Estimates from a network trained on simulations for possibly hypothetical materials.

[ML-r2SCAN+rVV10] a-AgGeSbTe (atomic ratio Ag:Ge:Sb:Te = 35:28:22:15) (remark: a learned potential made the glass): formation energy = 0.16 eV/atom
[ML-r²SCAN] Sm2Ti5Cr2Ge10 in Cmcm: shear modulus = 72 GPa